Surrogate-model predictions

According to ML-predicted HSE06, a single Sr atom replacing Hf adjacent to one Al atom in place of a host Hf atom in monoclinic HfO2 has a binding energy (positive if they attract) (Al_Hf(-1) + Sr_Hf(0) → Al_Hf–Sr_Hf(-1)) of 1.77 eV.